These calculated values have been blurred a little, so none is exact

| Crystal | Symmetry | Case | Theory | Remark | Result |
|---|---|---|---|---|---|
| tin dioxide (SnO2) | P4_2/mnm, tetragonal | Zr–vacancy pair moving on the Sn sublattice, rutile, q = -4 | approximate r²SCAN | - | migration energy (Em) for three-dimensional transport 4.19 eV |
| SiC | P63mc | Ru migration by the interstitial mechanism, 4H, charge 0 | approximate HSE | - | migration barrier in the (0 0 1) plane 2.19 eV |
| LiTaO3 | R3c | vanadium migration by the interstitial mechanism, rhombohedral, charge +5 | approximate HSE | The lowest form's or the saddle's largest moves, in the smaller cell and then in HSE06, add up to over 0.8 Å, so HSE06's value is less sure | migration energy (Em) for three-dimensional transport 3.4 eV |
| ZnSe | F-43m | Sb migration by the interstitial mechanism, zinc-blende, charge +3 | approximate r²SCAN | - | migration energy (Em) for three-dimensional transport 0.35 eV |
| boron nitride (BN) | P6_3/mmc, hexagonal | Br interstitial migration, hexagonal, q = +1 | approximate HSE | - | migration barrier in the (0 0 1) plane 0.25 eV |
| alumina (Al2O3) | R-3c, rhombohedral | Pt interstitial migration, corundum, q = 0 | approximate r²SCAN | r2SCAN's barrier changed by +0.32 eV from the smaller supercell to the larger, so it may not be converged in the cell's size | migration energy (Em) for three-dimensional transport 1.12 eV |
| germanium (Ge) | - | As–vacancy pair moving on the Ge sublattice, q = -2, unpaired electrons: 1 | approximate HSE | At the lowest form or the saddle a carrier is only weakly bound, and spreads over much of the supercell; The program warned of excitonic_instability at the lowest form or on the highest hop, so an electronic state may not be the lowest | migration energy (Em) for three-dimensional transport 0.65 eV |
| lanthanum aluminate (LaAlO3) | R-3c, rhombohedral | Ag interstitial migration, rhombohedral, q = +2, unpaired electrons: 1 | approximate HSE | - | migration energy (Em) for three-dimensional transport 1.64 eV |